1L-MoSi2N4 in contact with Pd(111) was studied in ML-r²SCAN+rVV10 with HSE06 band edges (remark: this method failed a lab check), where its n-type SBH equals 0.70 eV.
Within ML-r²SCAN with HSE06 band edges, a Nb3Ga2 contact on Si(100) (remark: this method failed a lab check) is found to have an n-type SBH of 0.33 eV.
Within ML-HSE06 hybrid DFT, Ba2BiAlSe5 in Pnma is found to have a predicted band gap of 2.79 eV.
K on the Cu site in CuHgGeO4 in C2/m was studied in an ML model of the study of a defect (r²SCAN+rVV10, against HSE06's band edges, with one trapped carrier's self-interaction removed) (remark: further charges may be stable), where its defect formation enthalpy at mid-gap EF under the growth conditions most favourable to the defect equals 2.83 eV.
Within ML-r²SCAN+rVV10 with HSE06 band edges, the Te self-interstitial in MgGa2Te4 in I-4 (remark: further charges may be stable) is found to have a (0/-1) defect level above the top of the valence band of 1.78 eV.
amorphous In68Zn17Fe15 oxide was studied in ML-r²SCAN with HSE06's shift (remark: a learned potential made the glass; this method failed a lab check), where its predicted Tauc-plot optical bandgap equals 2.20 eV.
Within ML-HSE06 + SOC, In0.0625Ga0.9375As/ZnS0.375Te0.625 on In0.4375Al0.5625As0.75P0.25(110) (remark: this method failed a lab check) is found to have a conduction band lineup (ZnS0.375Te0.625 measured from In0.0625Ga0.9375As) of 0.71 eV.
Ba3SrCa2Zn6F24 in P-1 was studied in ML-HSE06 hybrid DFT, where its predicted band gap equals 7.13 eV.
Y2TiNb2Si6(01-11) surface in P-3m1 was studied in ML-r2SCAN meta-GGA, where its work function φ equals 3.98 eV.
Within ML-r2SCAN meta-GGA, Hf3Ba on top of a-Al2O3, interfacial oxygen 7 nm⁻² (remark: a learned potential made the glass; this method failed a lab check) is found to have an effective work function of the metal on the dielectric of 3.05 eV.
Cs2KLaHg3O6 in Amm2 was studied in ML-r2SCAN meta-GGA, where its predicted band gap equals 2.34 eV.
a BaSi contact on ZnO(10-10) was studied in ML-r²SCAN with HSE06 band edges (remark: this method failed a lab check), where its n-type SBH equals -0.34 eV.
Within ML-r²SCAN+rVV10 with HSE06 band edges, Fe on the Mg site in MgZnSe2 in P-4m2 (remark: further charges may be stable) is found to have a (0/-1) defect level above the top of the valence band of 2.96 eV.
Within ML-r2SCAN meta-GGA, Ta5Se8 in P-3m1 is found to have a G of 47.5 GPa.
amorphous Si68Al19Ca13 oxide was studied in ML-r2SCAN meta-GGA (remark: a learned potential made the glass), where its static k value equals 5.51.
Sc3Pt4 in R-3 was studied in ML-r2SCAN meta-GGA, where its resistivity ρ at 300 K equals 39.9 μΩ·cm.
Within ML-r²SCAN+rVV10, a film of In(101) on Ga2O3(01−12) (corundum structure) (remark: this method failed a lab check) is found to have a work of separation (WoS) of 0.94 J/m^2.
Within ML-r²SCAN+rVV10, TbY2Fe3Se9 in P21 is found to have a ΔEf of -1.23 eV/atom.
Within ML-r²SCAN+rVV10, Ba2Mg2As3 in C2/m is found to have a mh of 0.65 m₀.
Within ML-r²SCAN with HSE06's shift, non-crystalline ZrSrScON (30.1 at.% Zr, 5.6 at.% Sr, 1.9 at.% Sc, 49.9 at.% O and 12.5 at.% N) (remark: a learned potential made the glass; this method failed a lab check) is found to have a predicted Tauc-plot optical bandgap of 3.68 eV.
SrEuO2 in P-421m (300 K) was studied in ML-r²SCAN+U, where its kL (no isotope scattering) equals 4.6 W/mK.
Within ML-r²SCAN+rVV10, Sc3ZrO(20-3) surface in Cm is found to have a surface formation energy of 1.64 J/m^2.
Within ML-r²SCAN with HSE06's shift, non-crystalline silicon calcium phosphorus aluminum oxide (Ca/(Si+Ca+P+Al) = 0.31, P/(Si+Ca+P+Al) = 0.14, Al/(Si+Ca+P+Al) = 0.09) (remark: a learned potential made the glass; this method failed a lab check) is found to have a predicted Tauc-plot optical bandgap of 6.84 eV.
The (010) surface of CaGeN2 in Pbca was studied in ML-r2SCAN meta-GGA, where its surface formation energy equals 1.41 J/m^2.
Within ML-r2SCAN meta-GGA, HfZrPt2(11-2) surface in P1 is found to have a surface formation energy of 1.82 J/m^2.
Within ML-r²SCAN+rVV10, non-crystalline titanium zirconium niobium oxide (Ti0.83Zr0.13Nb0.04O2.02) (remark: a learned potential made the glass) is found to have a mass per unit volume of 4.21 g/cc.
Within ML-DFT (PBEsol), Ta26W3Bi in P4/mmm is found to have a resistivity ρ at 300 K of 35.1 μΩ·cm.
Within ML-r²SCAN with HSE06 band edges, Sc2Sb on GaN(000-1) (remark: this method failed a lab check) is found to have an n-type SBH of 0.23 eV.
InSnTaO6 in P-31c was studied in ML-DD-r²SCANH with spin-orbit coupling, where its predicted band gap equals 5.18 eV.
The (100) surface of BaSrMg2Zn2Sb4 in P-42m (from the bulk band edges) was studied in ML-r²SCAN+rVV10, where its ionization energy equals 4.02 eV.
TlNa2TaTe4 in Pnma was studied in ML-r²SCAN+rVV10, where its predicted band gap equals 1.54 eV.
Ni vacancy (V_Ni) diffusion in Ba2NiWO6 (barium nickel tungstate) in P21/c (ion charge: 2, path: the easiest) was studied in ML-HSE06 on a learned potential's paths, where its diffusion barrier equals 2.61 eV.